Surrogate-model predictions

Calculations on substitutional Y on the Si site and the Fe interstitial on neighbouring sites in β-Si3N4 with ML-estimated HSE06 yield a charge-conserving binding energy for Y_Si(0) + Fe_i(+1) → Y_Si–Fe_i(+1) of 1.58 eV.
Calculations on the N_S-Cr_i pair in sphalerite (ZnS) with ML-estimated HSE06 yield a binding energy (attraction positive) for N_S(-1) + Cr_i(+1) → N_S–Cr_i(0) of 1.08 eV.
With ML-HSE06, we obtain for a vacant O site next to an interstitial Na atom in bixbyite In2O3 a binding energy (positive if they attract) (v_O(+1) + Na_i(+1) → v_O–Na_i(+2)) of -0.37 eV.
With ML-predicted HSE06, we obtain for one Na atom in an interstitial position as a nearest neighbour of one Mg atom in place of a host Hf atom in monoclinic HfO2 [P21/c] a binding energy evaluated at mid-gap of 1.23 eV.
Calculations on Al at a site normally held by B immediately neighbouring W substituting for B in bulk hexagonal BN with ML-HSE06 yield a neutral-state association energy of 0.66 eV.
With surrogate HSE06, we obtain for In on Al's site next to Na on La's site in rhombohedral LaAlO3 a fixed-charge binding energy for In_Al(0) + Na_La(-2) → In_Al–Na_La(-2) of 0.08 eV.
Calculations on the nearest-neighbour pair of Ga on the Si sublattice and Cl occupying one Si site in diamond cubic Si [Fd-3m] with estimated HSE06 yield an energy released by the reaction Cl_Si(+2) + Ga_Si(-1) → Cl_Si–Ga_Si(+1) of 1.68 eV.
Calculations on a complex of the Ba-on-Ga substitution and F on the N sublattice at nearest-neighbour separation in wurtzite GaN with surrogate HSE06 yield a binding energy (positive if they attract) (Ba_Ga(0) + F_N(+2) → Ba_Ga–F_N(+2)) of 1.3 eV.
With estimated HSE06, we obtain for the Mn_Al-Sc_Al pair in wurtzite AlN a fixed-charge binding energy (q = 0) of 0.12 eV.
With surrogate hybrid DFT (HSE06), we obtain for an interstitial vanadium atom neighboring Al-site Sn in corundum (aluminium oxide) a binding energy (positive if they attract) (Fermi level at the conduction band's bottom) of 1.09 eV.
Calculations on the V_Si-H_i pair in α-quartz SiO2 with surrogate HSE06 yield a binding energy for E_F pinned at the valence band's top of 1.47 eV.
With ML-HSE06, we obtain for the P_Ge-Li_i complex in Ge-I a binding energy when E_F lies at the conduction band's bottom of 0.02 eV.